Properties predicted by machine learning

Task: estimate the ML-r²SCAN result for the (0 1 0) face of CaAuIn2 (Cmcm, #63).
Answer: average surface stress (f_xx + f_yy)/2 (positive in tension) 0.50 N/m

Q: What does ML-r²SCAN give for Ti3OsN (Pm-3m)?
A: The reflectance (λ = 450 nm) is 52.9 %.

Q: What does ML-r²SCAN give for Y7Sc3Sn2Pd2Pt2 (Cmmm, #65)?
A: The absorptive part ε_2 of the complex permittivity for 633 nm light is 15.6.

Task: estimate the ML-r2SCAN+SOC result for Pu2ThSe6 (P6_3mc, #186).
Answer: valence-band spin-splitting energy 0.18 meV